LuTeF (#12) was studied in ML-r2SCAN+rVV10, where its vibrational free energy (298 K) equals -34 meV/atom. Within ML-r2SCAN meta-GGA, germanium carbide (#156) is found to have a vibrational free energy (298 K) of 69 meV/atom. SnAlS2Br (#155) was studied in ML-r2SCAN+rVV10, where its vibrational free energy (298 K) equals -21 meV/atom. Within ML-r2SCAN+U, IrSbF6 (#6) is found to have a vibrational free energy (298 K) of 9 meV/atom. Li3Y2ScS6 (#12) was studied in ML-r2SCAN+rVV10, where its vibrational free energy (298 K) equals -1 meV/atom. Li10Cd3Hg2W10O40 (R-3) was studied in ML-r2SCAN+U, where its vibrational free energy (298 K) equals 40 meV/atom. Ac4AsP3 (#221) was studied in ML-r2SCAN+rVV10, where its vibrational free energy (298 K) equals -43 meV/atom. Nb4Ni2C (#227) was studied in ML-r2SCAN meta-GGA, where its vibrational free energy (298 K) equals 5 meV/atom. Within ML-r2SCAN meta-GGA, lanthanum tantalate (#30) is found to have a vibrational free energy (298 K) of 30 meV/atom. Ca2Ti3V2O13 (P3m1) was studied in ML-r2SCAN+U, where its vibrational free energy (298 K) equals 45 meV/atom. CaNb2O3(PO4)2 (#15) was studied in ML-r2SCAN meta-GGA, where its vibrational free energy (298 K) equals 62 meV/atom. RbAgBr2 (#63) was studied in ML-r2SCAN+rVV10, where its vibrational free energy (298 K) equals -85 meV/atom. Ti5Co3 (I4/mcm) was studied in ML-r2SCAN meta-GGA, where its vibrational free energy (298 K) equals -9 meV/atom. Mn5Sb4 (#87) was studied in ML-r2SCAN meta-GGA, where its vibrational free energy (298 K) equals -40 meV/atom. AgFe3S5 (P21) was studied in ML-r2SCAN meta-GGA, where its vibrational free energy (298 K) equals -10 meV/atom. Within ML-r2SCAN+U, Ba3Mo2PtO9 (#186) is found to have a vibrational free energy (298 K) of 18 meV/atom.